# Neural-network predictions

Zn (10-10)/1L GeSe contact / ML-r²SCAN+rVV10 / unrelaxed W<sub>sep</sub>: 0.56 J/m^2
monolayer HfS2 on Os(10-10) / ML-r²SCAN+rVV10 / unrelaxed W<sub>sep</sub>: 1.88 J/m^2
monolayer PdS2 on Nb(100) / ML-r²SCAN+rVV10 / unrelaxed W<sub>sep</sub>: 6.98 J/m^2
monolayer WSi2N4 on Os(10-10) / ML-r²SCAN+rVV10 / unrelaxed W<sub>sep</sub>: 0.55 J/m^2
CoSi<sub>2</sub> (111)/1L BiOI contact / ML-r²SCAN+rVV10 / unrelaxed W<sub>sep</sub>: 0.28 J/m^2
monolayer MoSe2 on Bi(0001) / ML-r²SCAN+rVV10 / unrelaxed W<sub>sep</sub>: 0.29 J/m^2
In (001)/1L WS<sub>2</sub> contact / ML-r²SCAN+rVV10 / unrelaxed W<sub>sep</sub>: 0.38 J/m^2
monolayer MoSi2N4 on Sb(01-12) / ML-r²SCAN+rVV10 / unrelaxed W<sub>sep</sub>: 0.31 J/m^2